# A fitted model's guesses for possibly hypothetical materials

ordered Ca₀.₂₅Sr₀.₇₅S(210) surface (space group P4/mmm, no. 123), from the bulk band edges by ML-HSE06 → valence band maximum below the vacuum level 5.2 eV
Zn0.4375Cd0.5625Se/AlAs0.5625Sb0.4375 on GaSb(001) by ML-HSE06 + spin-orbit coupling (remark: this method failed a lab check) → conduction band lineup (second layer measured from the first layer) 0.7 eV
Ca2PbAlF9 (space group P-1), (001) surface, from the bulk band edges by ML-r2SCAN+rVV10 → valence band maximum below the vacuum level 7.7 eV
TlAlH₄V₄O₁₄(110) surface (space group Cm, no. 8), from the bulk band edges by ML-HSE06 → valence band maximum below the vacuum level 8.3 eV
BiZn₂SbTe₆ (space group R3, no. 146), at 300 K by ML-r2SCAN → lattice thermal conductivity κ_pure of isotopically pure material 0.9 W m⁻¹ K⁻¹
Bi₂TiTeO₈ (space group P1̄, no. 2) by ML-r2SCAN → shear modulus 63 GPa
Zr₂MoCu₂Fe (space group Cmcm, no. 63) by ML-r2SCAN → B0 148 GPa
BaLuHO₂(112̄4) surface (space group P3₁, no. 144), from the bulk band edges by ML-r2SCAN → valence band maximum below the vacuum level 4.7 eV
LiCdSb (space group P6₃mc, no. 186) by ML-r2SCAN → electronic dielectric constant 15
La₄YS₇ (space group Cm, no. 8) by ML-r2SCAN+rVV10 → enthalpy of formation -2.5 eV atom⁻¹
Ta₄Rh₉Ti₇ (space group P4/mmm, no. 123) by ML-PBEsol → enthalpy of formation -0.6 eV atom⁻¹
amorphous Ge40Si30Se15Te15 by an ML model of a learned potential → specific mass 4.4 g/cm³
amorphous Ba-La-Al-O (cation ratio Ba:La:Al = 79:12:9) by ML-r2SCAN with HSE06's shift (remark: a learned potential made the glass; this method failed a lab check) → estimated E_Tauc 3.8 eV
CeO₂(111)–CuPd(110) interface by ML-r2SCAN+rVV10 with HSE06 band edges → ΦBn 0.9 eV
Rb3SrCa2V3Se12 (space group P21/c), V vacancy, in the growth that favours it most by ML-r2SCAN+rVV10 with HSE06 band edges (remark: further charges may be stable) → ΔHf (EF = E_VBM + Eg/2) 1.5 eV
OsBeSi (space group I4mm, no. 107) by ML-r2SCAN → B0 260 GPa